Estimated by a model fitted to DFT

ML-estimated r²SCAN+rVV10 run on ZnSe(100) [F-43m] covered by Y2C3(100) [I-43d] (remark: this method failed a lab check: work of separation) finished: work of separation per unit area = 1.78 J/m2
ML-estimated r²SCAN+rVV10 run on BaTiO3(11-20) [R3m] covered by AgAlS2(101) [I-42d] finished: work of separation per unit area = 1.09 J/m2
ML-estimated r²SCAN+rVV10 run on Ta2AlC(0001) [P63/mmc] covered by ScPt(111) [Pm-3m] finished: work of separation per unit area = 3.89 J/m2
ML-estimated r²SCAN+rVV10 run on TiTc(100) [Pm-3m] covered by ScPt3(100) [Pm-3m] finished: work of separation per unit area = 4.59 J/m2
ML-estimated r²SCAN+rVV10 run on InGaP2(112) [P-4m2] [zincblende (110)] covered by ScGe2(021) [Cmcm] (remark: this method failed a lab check: work of separation) finished: work of separation per unit area = 1.08 J/m2
ML-estimated r²SCAN+rVV10 run on Bi2Te2Se(0001) [R-3m] covered by AuZn(111) [Pm-3m] (remark: this method failed a lab check: work of separation) finished: work of separation per unit area = 0.79 J/m2
ML-estimated r²SCAN+rVV10 run on Mg2Ge(110) [Fm-3m] covered by C(110) [Fd-3m] finished: work of separation per unit area = 2.45 J/m2
ML-estimated r²SCAN+rVV10 run on ZrPtGe(100) [Pnma] covered by PdTe(10-10) [P63/mmc] finished: work of separation per unit area = 3.01 J/m2
ML-estimated r²SCAN+rVV10 run on YB4(110) [P4/mbm] covered by TaNi3(001) [Pmmn] finished: work of separation per unit area = 4.03 J/m2
ML-estimated r²SCAN+rVV10 run on GeSe(100) [Pnma] covered by Au(100) [Fm-3m] (remark: this method failed a lab check: work of separation) finished: work of separation per unit area = 1.14 J/m2
ML-estimated r²SCAN+rVV10 run on P63/mmc MnAs(10-10) on P63/mmc Ti(0001) finished: work of separation per unit area = 3.2 J/m2
ML-estimated r²SCAN+rVV10 run on LaRhO3(100) [Pnma] covered by Pb2ZrTiO6(100) [I4mm] [perovskite (110)] finished: work of separation per unit area = 3.34 J/m2
ML-estimated r²SCAN+rVV10 run on Na2Se(110) [Fm-3m] covered by Pt(110) [Fm-3m] (remark: this method failed a lab check: work of separation) finished: work of separation per unit area = 1.56 J/m2
ML-estimated r²SCAN+rVV10 run on Fm-3m Co2FeAl(100) on F-43m ZnS(100) (remark: this method failed a lab check: work of separation) finished: work of separation per unit area = 2.29 J/m2
ML-estimated r²SCAN+rVV10 run on AlB2(0001) [P6/mmm] covered by Ru4Si3(001) [Pnma] finished: work of separation per unit area = 4.05 J/m2
ML-estimated r²SCAN+rVV10 run on ZnAl2S4(110) [Fd-3m] covered by SrZrN2(10-14) [R-3m] finished: work of separation per unit area = 0.91 J/m2
ML-estimated r²SCAN+rVV10 run on Fm-3m HoN(100) on P21/m In6S7(001) finished: work of separation per unit area = 0.67 J/m2
ML-estimated r²SCAN+rVV10 run on Rb2Se3(010) [Cmc21] covered by NaYS2(10-14) [R-3m] finished: work of separation per unit area = 0.59 J/m2
ML-estimated r²SCAN+rVV10 run on P63/mmc Ti2GaC(10-10) on I41/amd ScVO4(100) (remark: this method failed a lab check: work of separation) finished: work of separation per unit area = 1.19 J/m2
ML-estimated r²SCAN+rVV10 run on I4/mmm NbPd3(001) on P-3m1 TiTe2(0001) finished: work of separation per unit area = 1.69 J/m2
ML-estimated r²SCAN+rVV10 run on KBr(100) [Fm-3m] covered by PrCd(111) [Pm-3m] (remark: this method failed a lab check: work of separation) finished: work of separation per unit area = 0.41 J/m2
ML-estimated r²SCAN+rVV10 run on AgGaS2(103) [I-42d] covered by MoSi2(001) [I4/mmm] (remark: this method failed a lab check: work of separation) finished: work of separation per unit area = 1.54 J/m2
ML-estimated r²SCAN+rVV10 run on NdRhO3(001) [Pnma] covered by InSb(110) [F-43m] finished: work of separation per unit area = 1.17 J/m2
ML-estimated r²SCAN+rVV10 run on GeO2(10-10) [P3121] covered by Ca2SnO4(010) [Pbam] finished: work of separation per unit area = 2.59 J/m2